Machine-learning estimates, not calculations

surrogate HSE predicts that O on As's site next to a vacancy of As in zinc-blende AlAs (F-43m) (remark: shallow levels aren't counted) has a double donor level (+/2+) below E_c of 1.25 eV. ML-estimated HSE predicts that a complex of a Cl dopant on a N site and a Be dopant on a B site in hexagonal boron nitride (remark: shallow levels aren't counted) has a donor level (0/+) above E_v of 4.76 eV. surrogate HSE predicts that a complex of a Te dopant on a P site and a Cl dopant on a P site in zinc-blende gallium monophosphide (F-43m, cubic) (remark: shallow levels aren't counted) has a triple donor level (2+/3+) above E_v of 1.05 eV. ML-estimated r²SCAN predicts that N migration by the interstitial mechanism in GeO2 (P42/mnm) (rutile, charge +3) has a migration barrier of 1.19 eV. ML-estimated r²SCAN gives Ar migration by the interstitial mechanism in CdTe (F-43m) (zinc-blende, charge 0) a migration barrier of 0.77 eV. estimated HSE predicts that diffusion of C-site Cr via C vacancies in SiC (carborundum) (P6_3mc, hexagonal) (4H, doubly negative) has a migration barrier of 4.51 eV. estimated HSE predicts that Cd on La's site next to Ti on La's site in hexagonal La2O3 (P-3m1) (remark: shallow levels aren't counted) has a donor level (0/+) above E_v of 0.72 eV. ML-estimated r²SCAN gives Fe migration by the interstitial mechanism in SnO2 (P42/mnm) (rutile, charge +3) a migration barrier of 0.6 eV. estimated HSE predicts that diffusion of Ga-site Ta via Ga vacancies in GaSb (gallium(III) antimonide) (F-43m, cubic) (zinc-blende, triply negative) has a migration barrier of 2.01 eV. ML-predicted HSE gives As on O's site next to W on Hf's site in HfO2 (Pca21) a binding energy E_b ((As(O)-W(Hf)) (q = -3) from As(O) (q = -1) + W(Hf) (q = -2), positive means attraction) of 0.83 eV. ML-HSE predicts that a complex of a Si interstitial and a C substitutional in diamond cubic elemental silicon (Fd-3m, cubic) has a binding energy E_b ((C(Si)-Si(i)) (q = +2) from C(Si) (q = 0) + Si(i) (q = +2), positive means attraction) of 0.77 eV. estimated HSE predicts that Y on Ga's site next to interstitial Ga in wurtzite GaN (P63mc) has a binding energy E_b ((Y(Ga)-Ga(i)) (q = -1) from Y(Ga) (q = 0) + Ga(i) (q = +1) + 2 e⁻, positive means attraction) of 0.54 eV. ML-predicted HSE gives a complex of a Li dopant on a W site and a Cl dopant on a Se site in 2H-tungsten(IV) selenide a binding energy E_b ((Cl(Se)-Li(W)) (q = -3) from Cl(Se) (q = 0) + Li(W) (q = -3), positive means attraction) of 2.05 eV. ML-estimated HSE gives a complex of the Li interstitial and the H interstitial in β-gallium sesquioxide (C2/m, monoclinic) a binding energy E_b ((H(i)-Li(i)) (q = +2) from H(i) (q = +1) + Li(i) (q = +1), positive means attraction) of -0.23 eV. ML-HSE predicts that interstitial Cu (Cu(i)) diffusion in InP (indium monophosphide) (F-43m, cubic) (zinc-blende, doubly positive) has a migration barrier of 0.73 eV. estimated HSE predicts that a complex of an Y dopant on a Ca site and a C dopant on a Ca site in CaF2 (calcium difluoride) (Fm-3m, cubic) (remark: shallow levels aren't counted) has a double acceptor level (2-/-) above E_v of 7.54 eV. ML-predicted HSE predicts that a complex of a Zn dopant on an Al site and a Se dopant on an O site in corundum (aluminum(III) oxide) (remark: shallow levels aren't counted) has a triple donor level (2+/3+) below E_c of 7.36 eV. estimated HSE predicts that a complex of the Fe interstitial and an O substitutional in diamond (carbon) has a binding energy E_b (E_F at the CBM, positive means attraction) of 4.39 eV. ML-estimated HSE gives La on Hf's site next to Re on Zr's site in HfZrO4 (Pc) (an ordered alloy) a binding energy E_b ((La(Hf)-Re(Zr)) (q = +2) from La(Hf) (q = -1) + Re(Zr) (q = +3), positive means attraction) of 0.68 eV. estimated HSE predicts that I migration by the interstitial mechanism in ZrO2 (P42/nmc) (tetragonal, charge +1) has a migration barrier of 1.16 eV. estimated HSE predicts that a complex of a P dopant on a Te site and a C dopant on a Te site in zinc-blende ZnTe (remark: shallow levels aren't counted) has a transition level (3-/-) above E_v of 0.68 eV. ML-HSE predicts that a complex of a Pt dopant on a Si site and a H dopant on a Ge site in zinc-blende Si0.5Ge0.5 (F-43m, cubic) (ordered alloy) (remark: shallow levels aren't counted) has an acceptor level (-/0) above E_v of 0.31 eV. ML-predicted HSE gives a complex of a vacancy on the S sublattice and a Sr dopant on a W site in tungstenite (tungsten(IV) sulfide) (P6_3/mmc, hexagonal) a binding energy E_b ((Sr(W)-V(S)) (q = 0) from Sr(W) (q = 0) + V(S) (q = 0), positive means attraction) of 1.48 eV. ML-estimated HSE gives a complex of a Li dopant on a Mg site and a Hf dopant on a Mg site in B1 magnesium monoxide (remark: shallow levels aren't counted) a donor level (0/+) above E_v of 5.72 eV. estimated HSE predicts that Mo on Ga's site next to interstitial Ga in zinc-blende GaAs (F-43m) (remark: shallow levels aren't counted) has a donor level (0/+) above E_v of 0.76 eV. estimated r²SCAN gives diffusion of Cu-site Cr via Cu vacancies in Cu (copper) (Fm-3m, cubic) (fcc) a migration barrier of 0.76 eV. ML-estimated HSE gives a complex of the Cu interstitial and the Cr interstitial in ceria (ceric oxide) (Fm-3m, cubic) a binding energy E_b ((Cr(i)-Cu(i)) (q = +6) from Cr(i) (q = +4) + Cu(i) (q = +2), positive means attraction) of -0.73 eV. estimated HSE gives a complex of the Fe interstitial and a P dopant on a S site in cubic zinc monosulfide (remark: shallow levels aren't counted) an acceptor level (-/0) above E_v of 2.76 eV. surrogate HSE predicts that a complex of the H interstitial and the Cr interstitial in wurtzite beryllium monoxide has a binding energy E_b (neutral pair from neutral constituents, positive means attraction) of 3.26 eV. ML-predicted HSE gives a complex of a Sn dopant on an Al site and a Be dopant on an Al site in w-aluminium nitride a binding energy E_b ((Be(Al)-Sn(Al)) (q = -2) from Be(Al) (q = -1) + Sn(Al) (q = -1), positive means attraction) of -0.17 eV. ML-predicted r²SCAN predicts that interstitial Sn (Sn(i)) diffusion in In2O3 (diindium trioxide) (Ia-3, cubic) (bixbyite, doubly positive) has a migration barrier of 1.42 eV. surrogate HSE gives Fe on Si's site next to a vacancy of O in alpha-quartz SiO2 (P3221) a binding energy E_b ((Fe(Si)-V(O)) (q = 0) from Fe(Si) (q = 0) + V(O) (q = 0), positive means attraction) of 2.42 eV.